# ML estimates for materials that may not exist

1. KNaNb₂Te₄ (P3̄m1, #164): ML-r²SCAN+rVV10 hole mass 0.91 m_e
2. interface of KTaO₃ with Sr₀.₅Pb₀.₅ZrO₃, coherently strained to (001)-oriented AgSbO₃: an ML model of a dielectric-dependent hybrid + SOC (remark: this method failed a lab check) electron barrier from the first layer into the second 1.48 eV
3. Au₃Pd₃Ta₂ (P4mm, #99): ML-r2SCAN meta-GGA plasma frequency 4.38 eV
4. interface of KNb₀.₂₅Sb₀.₇₅O₃ with BaSnO₃, coherently strained to (001)-oriented Sr₀.₅Pb₀.₅ZrO₃: an ML model of a dielectric-dependent hybrid + SOC (remark: this method failed a lab check) electron barrier from the first layer into the second 0.48 eV
5. MnN₂Na (R3̄m, #166): ML-r2SCAN meta-GGA shear modulus 90 GPa
6. CaLa₂Ni₂Pt₇ (R3̄m, #166): ML-r2SCAN meta-GGA resistivity at 300 K 40.2 μΩ cm
7. Po₂Sn (P3̄m1, #164): ML-r²SCAN+rVV10 (remark: without LO-TO splitting) highest zone-center phonon frequency 146 cm⁻¹
8. Br₆Na₂Pb (P3̄1m, #162), (21̄1̄1)-oriented surface: ML-r²SCAN+rVV10 surface energy 0.17 J/m²
9. AcB2O4Cl (P-1): ML-r2SCAN meta-GGA static dielectric constant 9.9
10. O₉Pb₃Ti₂Zr (Cm, #8), Ho-on-Zr substitution (HoZr): ML-r²SCAN with HSE06 band edges (remark: further charges may be stable; 4f levels left out) transition level above valence band (0/-1) 0.18 eV
11. amorphous N70Ga30 oxide: ML-r2SCAN meta-GGA (remark: a learned potential made the glass) static dielectric constant 7.09
12. iron-zirconium-boron-phosphorus glass (74 at.% Fe, 7 at.% Zr, 10 at.% B and 9 at.% P): ML-r2SCAN meta-GGA (remark: a learned potential made the glass) formation energy -0.07 eV/atom